According to ML-r²SCAN+rVV10, averaged at 300 K, Ba3PbS4 (Pm-3m) has a mean hole mass of 0.235 mₑ. At the ML-r²SCAN+rVV10 level, Cs2LiYBr6 (Fm-3m) shows a hole mass of 1.54 m_e. According to ML-r2SCAN, Rb3OsH7 (P42/mnm) has a hole mass of 27.4 m_e. At the ML-r²SCAN+rVV10 level, Bi4P2O11 (P1) shows a hole mass of 3.2 m_e. At the ML-r²SCAN+rVV10 level, C13H9IN2O6 (P-1) shows a hole mass of 7.3 m_e. At the ML-r²SCAN+U level, RhHPO4·H2O (R-3) shows a hole mass of 8.1 m_e. According to ML-r²SCAN+rVV10, Zn14Ag2H8S3N6O11 (Cc) has a hole mass of 4.5 m_e. According to ML-HSE06, Ba3NiAl2O9 (P63/mmc) has a hole mass of 3.06 m_e. At the ML-r2SCAN level, CoGeS (P21/c) shows a hole mass of 0.56 m_e. According to ML-HSE06 with spin-orbit coupling where it matters, averaged at 300 K, Pb(NH3)2Cl2 (C2/m) (carriers: both) has a mean hole mass in HSE06 of 1.17 mₑ. According to ML-r²SCAN+rVV10, Cs(NH3)2Br (C2/c) has a hole mass of 5.5 m_e. According to ML-r2SCAN, TlAc(SO4)2 (P-3m1) has a hole mass of 4.8 m_e. At the ML-r2SCAN level, RaMg(CO3)2 (R-3m) shows a hole mass of 2.22 m_e. At the ML-HSE06 with spin-orbit coupling where it matters, averaged at 300 K, over all directions level, BaGeP2 (I-42d) shows a mean hole mass in HSE06 of 0.38 mₑ. According to ML-r2SCAN, Zn3(AsO4)2 (P21/c) has a hole mass of 4.0 m_e. According to ML-r2SCAN, LaAsN2 (C2/c) has a hole mass of 1.42 m_e. According to ML-r2SCAN, Rb8BeHgP4S16 (P-1) has a hole mass of 7.2 m_e. At the ML-r2SCAN level, La6O8Se (R-3) shows a hole mass of 3.4 m_e. At the ML-r²SCAN+rVV10 level, KMnScTe3 (Cccm) shows a hole mass of 0.89 m_e. At the ML-r²SCAN+rVV10 level, RbPtPaS3 (P1) shows a hole mass of 1.98 m_e. At the ML-r²SCAN+rVV10 level, C15H10ClN3O5 (P-1) shows a hole mass of 8.1 m_e. At the ML-r²SCAN+rVV10 level, Tl2Na2GeBr6 (C2/m) shows a hole mass of 1.28 m_e. According to ML-r2SCAN, K6Al6Sn3Pb4S25 (C2/c) has a hole mass of 5.9 m_e. According to ML-r2SCAN, NaNdW2O8 (C2/c) has a hole mass of 4.0 m_e.